Estimated by a model fitted to DFT

We ran estimated r²SCAN+rVV10 on a Pt (111) [Fm-3m]/RbSmO₂ (0001) [R-3m] junction (remark: this method failed a lab check: work of separation) and found that its ideal work of separation is 0.7 J m-2.
We ran estimated r²SCAN+rVV10 on a Pd₇Se₂ (001) [P2₁/c]/Ba₃GeO (010) [Pnma] junction (remark: this method failed a lab check: work of separation) and found that its ideal work of separation is 1.8 J m-2.